Formula, Space group, System, Method, Remark, Result
non-crystalline Zr55In17Se28, -, -, ML-r2SCAN+rVV10, a learned potential made the glass, Young's modulus 79 GPa
HgSe4Y2, No. 227, -, ML-r2SCAN and r2SCAN+rVV10, -, electronic permittivity 8
film of Co on O-terminated diamond(001), -, -, ML-DFT-r2SCAN, -, interface energy -0.1 J/m²
ScCo6Al5, Cmmm, -, ML-DFT-r2SCAN, -, estimated band gap 0.0 eV
K3Ba2PaSe6, C2/m, -, ML-r2SCAN+rVV10, -, mean electron mass 26 m_e
Al2BSb3, No. 38, -, ML-r2SCAN+rVV10, -, estimated band gap 0.3 eV
non-crystalline Ag17Ge10Sb59Te14, -, -, ML-r2SCAN+rVV10, a learned potential made the glass, density 6.6 g/cm³
non-crystalline Ge22Te3Se75, -, -, ML-r2SCAN+rVV10, a learned potential made the glass, formation energy -0.1 eV/atom
Lu8N6Zr7, No. 162, (0001) surface plane, ML-DFT-PBEsol, -, work function 4.1 eV
Na2O7Sb4, No. 15, -, ML-DFT-r2SCAN, -, estimated band gap 3.0 eV
LaNi9In2, P4/mbm, (221) surface, ML-DFT-r2SCAN, -, surface energy 1.7 J/m2
non-crystalline Si0.74Al0.26O0.748N0.748, -, -, ML-DFT-r2SCAN, a learned potential made the glass, static dielectric constant 7.3
amorphous Si61Ta39 oxynitride with 35% N, -, -, ML-DFT-r2SCAN, a learned potential made the glass, estimated gap with tail states 2.4 eV
Tb2Pt9Ge3, C2/c, -, ML-DFT-r2SCAN, -, shear modulus 53 GPa
film of V2Ga5 on diamond(001), -, -, ML-r2SCAN with HSE06 band edges, this method failed a lab check, electron barrier 4.2 eV
Ga0.25Al0.75P/In0.0625Al0.5Ga0.4375As0.8125P0.1875 heterojunction grown on GaAs(001), -, -, ML-HSE06 + SOC, this method failed a lab check, electron barrier from the first layer into the second 0.5 eV
Na2O4TiZn, No. 7, (010) surface plane, ML-DFT-r2SCAN, -, ionization energy 5.5 eV
Ru6V5W, No. 10, -, ML-DFT-r2SCAN, -, plasma frequency 3.5 eV
C2SiTh, No. 64, interstitial copper (Cu_i), ML-DFT-HSE06, further charges may be stable, transition level above valence band (+1/0) 1.4 eV
BiI2LiSe, No. 156, lithium vacancy (VLi), ML-DFT-HSE06, further charges may be stable, transition level above valence band (0/-1) 0.2 eV
InAlAs2 with an a-Sc0.9Hf0.1O1.55 overlayer, -, -, ML-r2SCAN with hybrid band edges, a learned potential made the glass; this method failed a lab check, electron barrier 1.8 eV
LiNbNd2O6, No. 14, "neutral oxygen vacancy (VO), O-rich", ML-DFT-r2SCAN, -, defect formation energy 6.5 eV
V3CrFe2, P4/mmm, (110) surface, ML-RPBE, -, adsorption energy of H by RPBE -0.7 eV
Co6GaGe6, No. 191, -, ML-DFT-PBEsol, -, phonon-limited resistivity at 300 K 21 μΩ cm
Al2O5Si, No. 55, -, ML-r2SCAN+U, -, shear modulus 126 GPa
Bi2O9SrTa2, No. 36, interstitial zinc (Zn_i), ML-DFT-HSE06, further charges may be stable, transition level above valence band (+1/0) 3.7 eV
LiO2Sc, No. 141, -, ML-DFT-HSE06, -, electronic permittivity 3.7
non-crystalline As21Se79, -, -, ML-r2SCAN+rVV10, a learned potential made the glass, formation energy 0.0 eV/atom
CuO3Sn2, No. 2, (011) surface plane, ML-r2SCAN+rVV10, -, surface energy 0.4 J/m2
Ca4NbGeRh3, P-42m, (001) surface, ML-DFT-r2SCAN, -, surface energy 0.6 J/m2
ordered Al0.75In0.25PSe2.25S0.75, No. 162, "(0001) surface plane, from the bulk band edges", ML-DFT-HSE06, -, ionization energy 6.4 eV
ScNi2Ga2, Pmmn, -, ML-DFT-r2SCAN, -, plasma frequency 4.4 eV